Approximate values from a learned model for possibly hypothetical materials (not calculations).

[ML-HSE06 with spin–orbit coupling] Cd0.875Mg0.125Se/AlP0.4375Sb0.5625, coherently strained to (110)-oriented InP (remark: this method failed a lab check): barrier height for electrons going from the first layer to the second layer = 0.81 eV
[ML-r2SCAN with HSE06's shift] indium-arsenic-tellurium glass (42 at.% In, 23 at.% As and 35 at.% Te) (remark: a learned potential made the glass; this method failed a lab check): estimated optical band gap Eg from the Tauc plot = 0.49 eV
[ML-r2SCAN] LiCd2Zn2As3 (R-3m): electron effective mass = 0.080 m0
[ML-r2SCAN+rVV10] TaN(100)/1L-BiOI: energy per unit area to separate the interface into unrelaxed slabs = 0.85 J m⁻²
[ML-r2SCAN] MoSi2/CdS(0001) interface: interface energy per unit area = 1.60 J m⁻²
[ML-r2SCAN+rVV10 with HSE06 band edges] PdCoO2(0001)/V2O5(001) Schottky contact (remark: this method failed a lab check): φBn = 0.31 eV
[ML-r2SCAN] Pt (P63/mmc), Ag in dilute solid solution: dissolution energy from the elemental solute = 0.10 eV
[ML-r2SCAN+rVV10] C2/m Ni3Sn4(100) on R-3m Ge4As2Te7(0001) (remark: this method failed a lab check): work of separation = 1.44 J m⁻²
[ML-HSE06 with spin–orbit coupling] In0.125Al0.625Ga0.25As0.4375Sb0.5625/AlAs0.0625P0.9375, coherently strained to (001)-oriented Ge (remark: this method failed a lab check): barrier height for electrons going from the first layer to the second layer = -0.54 eV
[ML-r2SCAN with hybrid band edges] a-Ta0.7Ti0.3O1.43N0.61–4H-SiC interface (remark: a learned potential made the glass; this method failed a lab check): ΔEc (insulator relative to the semiconductor) = -0.48 eV
[ML-r2SCAN] Fe2As2O5 (P-1): enthalpy of formation = -1.31 eV atom⁻¹
[ML-r2SCAN+rVV10] Nb2CS2/1L-TiS3: energy per unit area to separate the interface into unrelaxed slabs = 0.31 J m⁻²
[ML-r2SCAN+rVV10 with HSE06 band edges] Ca2Si(011) on BaMg2Bi2(0001), fit 2: barrier height for holes going from the film to the substrate = 0.19 eV
[ML-r2SCAN] Mg2NF (R3m): hole effective mass = 2.79 m0
[ML-r2SCAN+rVV10] Si38.2B2.4O17.8N41.5 glass (remark: a learned potential made the glass): per-atom formation energy = -1.52 eV atom⁻¹
[ML-HSE06] PtTe2Cl6 (P-1): estimated band gap Eg = 2.52 eV
[ML-r2SCAN] Pd9SnTl2 (P4/mmm): plasma frequency ωp = 3.42 eV
[an ML model of a dielectric-dependent hybrid with spin–orbit coupling] KNbO3/K0.5Ag0.5Ta0.75Nb0.25O3, coherently strained to (001)-oriented La0.5Bi0.5ScO3 (remark: this method failed a lab check): barrier height for electrons going from the first layer to the second layer = 0.46 eV
[ML-r2SCAN] Ti3Ir gate electrode on a-ZrO2, interfacial oxygen 7 nm⁻² (remark: a learned potential made the glass): work per unit area to separate the interface without relaxation = 3.91 J m⁻²
[ML-r2SCAN] SrCa3Ti2S3O17 (Pm): compression modulus = 75 GPa
[ML-r2SCAN+rVV10] NbFeTe4 bilayer (remark: this method failed a lab check): work of separation = 0.365 J m⁻²
[ML-r2SCAN+rVV10] K(110) bonded to SiC(11−20) (4H type) (remark: this method failed a lab check): work of separation = 0.98 J m⁻²
[ML-r2SCAN with hybrid band edges] a-Ca0.6Ga0.4O1.2–Si interface (remark: a learned potential made the glass; this method failed a lab check): ΔEc (insulator relative to the semiconductor) = 0.77 eV
[ML-HSE06 with spin–orbit coupling] In0.125Ga0.875As/Al0.125Ga0.875As, coherently strained to (110)-oriented InP (remark: this method failed a lab check): barrier height for holes going from the first layer to the second layer = 0.04 eV
[ML-HSE06] NaAgPdO4 (Imma): estimated band gap Eg = 1.76 eV
[ML-r2SCAN+rVV10] germanium-phosphorus-tellurium-sulfur glass (45 at.% Ge, 29 at.% P, 20 at.% Te and 6 at.% S) (remark: a learned potential made the glass): elastic modulus = 42.5 GPa
[ML-r2SCAN] La5Bi5As4Cl2O20(20-1) (C2/m): ionisation energy = 5.62 eV
[ML-r2SCAN with HSE06's shift] Si15.8B10.9Zr8.4O64.9 glass (remark: a learned potential made the glass; this method failed a lab check): estimated optical band gap Eg from the Tauc plot = 5.89 eV
[an ML model of a dielectric-dependent hybrid with spin–orbit coupling] K0.5Na0.5Ta0.5Sb0.5O3/Ba0.5Sr0.5TiO3, coherently strained to (001)-oriented NdScO3 (remark: this method failed a lab check): barrier height for holes going from the first layer to the second layer = -0.75 eV
[ML-r2SCAN] GaCo12Ge4Ir9(001) (C2/m): work function Φ = 4.81 eV
[ML-r2SCAN] Zr8CoSn2C3N2 (P3m1): estimated band gap Eg = 0.00 eV
[ML-r2SCAN] Rb2Ba2GeV2O10 (P4/mmm): compression modulus = 50.9 GPa